{"formula": "Mg15Hf16TiN32", "sg": "P-4m2", "xc": "ML-r²SCAN", "shear modulus [GPa]": 168}
{"formula": "junction between In0.5Al0.125Ga0.375P and In0.4375Al0.1875Ga0.375As0.375P0.625 (substrate: InAs(001))", "xc": "ML-HSE06 + SOC", "remark": "this method failed a lab check", "electron barrier from the first layer into the second [eV]": -0.05}
{"formula": "1L-MoSSe (S side down)/Ca2N", "xc": "ML-r2SCAN+rVV10 with HSE06 band edges", "remark": "this method failed a lab check", "electron barrier [eV]": 0.42}
{"formula": "HgCd2O3", "sg": "R-3m", "case": "potassium substitutional on mercury", "xc": "an ML model of the study of a defect (r2SCAN, against HSE06's band edges)", "remark": "further charges may be stable", "defect's formation energy in mid-gap, under the growth that favours it [eV]": 2.84}
{"formula": "Li-ended LiAlO2(101)/Bi(0001) interface", "xc": "ML-r2SCAN+rVV10 with HSE06 band edges", "electron barrier [eV]": 3.41}
{"formula": "CaTi2O5", "sg": "Cmcm", "xc": "ML-r2SCAN+U", "formation energy [eV per atom]": -3.36}
{"formula": "LuMg2Hf4", "sg": "Immm", "xc": "ML-r²SCAN", "resistivity at 300 K [μΩ cm]": 61}
{"formula": "Sc3GaO4", "sg": "R-3", "xc": "ML-r²SCAN", "bulk modulus [GPa]": 110}
{"formula": "Fe4N3(100) surface", "sg": "P-43m", "xc": "ML-r2SCAN+rVV10", "work function [eV]": 4.29}
{"formula": "Ba2RhGe", "sg": "Amm2", "xc": "ML-r2SCAN+rVV10", "plasma frequency [eV]": 2.80}
{"formula": "Ti–Si–Sc–O–N glass (19.3 at.% Ti, 12.8 at.% Si, 4.4 at.% Sc, 48.9 at.% O and 14.6 at.% N)", "xc": "an ML model of a learned potential", "density [g/cm³]": 3.63}
{"formula": "1L-SnS2/Cu(100)", "xc": "ML-r2SCAN+rVV10 with HSE06 band edges", "remark": "this method failed a lab check", "electron barrier [eV]": 0.47}
{"formula": "Ba4CoTa10O30", "sg": "Imm2", "xc": "ML-r²SCAN", "static dielectric constant": 60.2}
{"formula": "C6H8O4Y", "sg": "P-1", "xc": "ML-r2SCAN+rVV10", "mean electron effective mass [electron masses]": 5.2}
{"formula": "TaRh2Hf3 homobilayer", "xc": "ML-r2SCAN+rVV10", "remark": "this method failed a lab check", "work of separation [J/m²]": 0.430}
{"formula": "amorphous Al60Ti29Si11 oxide", "xc": "ML-r²SCAN", "remark": "a learned potential made the glass", "static dielectric constant": 11.8}